Estimated by a model fitted to DFT

{"formula": "LaScO3(111) [Pnma]/CaCl2(110) [Pnnm] stack", "xc": "ML-estimated r2SCAN+rVV10", "work of separation [J/m²]": 0.86}
{"formula": "P312 SrGeTeO6(0001) on R-3m Ba3As2O8(0001)", "xc": "ML-estimated r2SCAN+rVV10", "work of separation [J/m²]": 1.2}
{"formula": "P-3m1 SnSe2(0001) on I4/mmm Sr3Ti2O7(001)", "xc": "ML-estimated r2SCAN+rVV10", "work of separation [J/m²]": 0.41}
{"formula": "Ti2N(110) [P42/mnm]/Pt(100) [Fm-3m] stack", "xc": "ML-estimated r2SCAN+rVV10", "work of separation [J/m²]": 6.12}
{"formula": "CuCrO2(1-102) [R-3m]/TlSe(211) [I4/mcm] stack", "xc": "ML-estimated r2SCAN+rVV10", "work of separation [J/m²]": 0.77}
{"formula": "ZnTe(110) [F-43m]/CuInSe2(101) [I-42d] stack", "xc": "ML-estimated r2SCAN+rVV10", "work of separation [J/m²]": 0.34}
{"formula": "Pnna BiNbO4(110) on Fd-3m C(111)", "xc": "ML-estimated r2SCAN+rVV10", "work of separation [J/m²]": 3.03}
{"formula": "film of AgMg(110) on YPO4(100) (zircon structure)", "xc": "ML-estimated r2SCAN+rVV10", "remark": "this method failed a lab check: a work of adhesion's change between two substrates", "work of separation [J/m²]": 0.71}
{"formula": "Co2FeAl(111) [Fm-3m]/InSe(0001) [P63/mmc] stack", "xc": "ML-estimated r2SCAN+rVV10", "remark": "this method failed a lab check: work of separation", "work of separation [J/m²]": 1.46}
{"formula": "WSe2(0001) [P63/mmc]/Ba2SnO4(001) [I4/mmm] stack", "xc": "ML-estimated r2SCAN+rVV10", "work of separation [J/m²]": 0.41}
{"formula": "InVO4(011) [Cmcm]/CdGeAs2(100) [I-42d] stack", "xc": "ML-estimated r2SCAN+rVV10", "work of separation [J/m²]": 1.05}
{"formula": "P-6m2 LiPd(10-11) on Pnma Ca2Ge(001)", "xc": "ML-estimated r2SCAN+rVV10", "remark": "this method failed a lab check: work of separation", "work of separation [J/m²]": 1.55}
{"formula": "Pnma Ir3Si4(100) on R-3m RbTbS2(10-14)", "xc": "ML-estimated r2SCAN+rVV10", "remark": "this method failed a lab check: work of separation", "work of separation [J/m²]": 1.05}
{"formula": "Mo(100) [Im-3m]/YNiBi(110) [F-43m] stack", "xc": "ML-estimated r2SCAN+rVV10", "remark": "this method failed a lab check: work of separation", "work of separation [J/m²]": 2.82}
{"formula": "Fdd2 Au2O3(010) on P3221 SiO2(10-10)", "xc": "ML-estimated r2SCAN+rVV10", "work of separation [J/m²]": 2.68}
{"formula": "film of Cr(110) on V2O5(001) (shcherbinaite structure)", "xc": "ML-estimated r2SCAN+rVV10", "remark": "this method failed a lab check: a work of adhesion's change between two substrates", "work of separation [J/m²]": 2.17}
{"formula": "FeB(001) [Pnma]/Zr(10-11) [P63/mmc] stack", "xc": "ML-estimated r2SCAN+rVV10", "work of separation [J/m²]": 3.96}
{"formula": "Ru(10-10) [P63/mmc]/Hf2N2S(01-11) [P-3m1] stack", "xc": "ML-estimated r2SCAN+rVV10", "remark": "this method failed a lab check: work of separation", "work of separation [J/m²]": 2.4}
{"formula": "W(100) [Im-3m]/CoGe(100) [C2/m] stack", "xc": "ML-estimated r2SCAN+rVV10", "work of separation [J/m²]": 4.31}
{"formula": "Co2MnSi(111) [Fm-3m]/Ti2GaC(0001) [P63/mmc] stack", "xc": "ML-estimated r2SCAN+rVV10", "work of separation [J/m²]": 4.71}
{"formula": "MgTe(11-20) [P63mc]/Cs2S3(010) [Cmc21] stack", "xc": "ML-estimated r2SCAN+rVV10", "work of separation [J/m²]": 0.41}
{"formula": "LiTa3O8(110) [C2/c]/Rb2PbCl6(110) [Fm-3m] stack", "xc": "ML-estimated r2SCAN+rVV10", "work of separation [J/m²]": 0.27}
{"formula": "Ir(111) [Fm-3m]/YSi(010) [Cmcm] stack", "xc": "ML-estimated r2SCAN+rVV10", "work of separation [J/m²]": 3.65}
{"formula": "TaB(001) [Cmcm]/NiSi2(111) [Fm-3m] stack", "xc": "ML-estimated r2SCAN+rVV10", "work of separation [J/m²]": 3.31}